Compound; Symmetry; Theory; Remark; Minimum lattice thermal conductivity [W m-1 K-1]
Ba5Bi3Sb2P5O25; P-1; ML-r2SCAN; -; 0.739
Mo5B2As; I4/mcm; ML-r2SCAN; probably metallic, and in good metals electrons carry most of the heat; 1.42
Si8Zn; P4/n; ML-r2SCAN; -; 1.32
RhAl4; I4/m; ML-r2SCAN; probably metallic, and in good metals electrons carry most of the heat; 1.25
AsSb; Fm-3m; ML-r2SCAN+rVV10; probably metallic, and in good metals electrons carry most of the heat; 0.621
NaInSn; P63mc; ML-r2SCAN; probably metallic, and in good metals electrons carry most of the heat; 0.452
UCu2Si3WO13; P21/m; ML-r2SCAN+U; -; 1.01
Y4ZrSi5; I4/m; ML-r2SCAN+rVV10; probably metallic, and in good metals electrons carry most of the heat; 0.99
Ir3Os; Pm-3n; ML-r2SCAN; probably metallic, and in good metals electrons carry most of the heat; 1.14
ZnMoN2; P63mc; ML-r2SCAN; -; 1.83
PdPt3Au2; P-3m1; ML-r2SCAN; probably metallic, and in good metals electrons carry most of the heat; 0.611
V4Mo5RuPtW; P4/mmm; ML-r2SCAN; probably metallic, and in good metals electrons carry most of the heat; 1.14
Sc2RhSi; P21/m; ML-r2SCAN; probably metallic, and in good metals electrons carry most of the heat; 0.93
Rb2Ta2P2S11; P21/m; ML-r2SCAN+rVV10; -; 0.370
Ca2ScMgS4; P2/m; ML-r2SCAN; probably metallic, and in good metals electrons carry most of the heat; 1.15
NiPt6Si2; C2/m; ML-r2SCAN; probably metallic, and in good metals electrons carry most of the heat; 0.778
La2RuTe; Cmcm; ML-r2SCAN+rVV10; probably metallic, and in good metals electrons carry most of the heat; 0.444
ScAgZnCo; F-43m; ML-r2SCAN; probably metallic, and in good metals electrons carry most of the heat; 0.85
HfRb2Zn3; Cmcm; ML-r2SCAN+rVV10; -; 0.333
Ba3Rh; P63/mcm; ML-r2SCAN+rVV10; probably metallic, and in good metals electrons carry most of the heat; 0.200
Cu3Ni2Ir7; R-3m; ML-r2SCAN; probably metallic, and in good metals electrons carry most of the heat; 1.06
Ca3Ge6H3Ir10; F-43m; ML-r2SCAN; probably metallic, and in good metals electrons carry most of the heat; 0.88
LiMo3S4; P-1; ML-r2SCAN; -; 0.90
AuCo2Zn9; P6/mmm; ML-r2SCAN; probably metallic, and in good metals electrons carry most of the heat; 0.85